Crystal	Space group	Case	Functional	Remark	Result
SrCa3Te4	P1	-	ML-r2SCAN+rVV10	-	ΔH_f -1.92 eV per atom
Mg7In3Si	No. 187	-	ML-DFT (r2SCAN)	-	plasma frequency ω_p 4.88 eV
Fr2RbCuF6	Fm-3m	-	ML-hybrid DFT (HSE06)	-	predicted band gap 4.22 eV
amorphous Zn0.54Si0.3B0.16O1.38	-	-	ML-r2SCAN+rVV10	a learned potential made the glass	energy of formation -2.26 eV per atom
BeSnAs2	No. 122	interstitial tin	ML-hybrid DFT (HSE06)	further charges may be stable	(+/0) donor level above the valence band 0.84 eV
Ca4Ir9B2	P-3m1	(01-12) surface	ML-r2SCAN+rVV10	-	γ_surf 2.12 J m⁻²
amorphous In0.92Sn0.08O1.54	-	-	ML-r2SCAN+rVV10	a learned potential made the glass	density 6.88 g cm⁻³
Na5Cu4As4O17	I-4	-	ML-r2SCAN+U	-	ΔH_f -1.50 eV per atom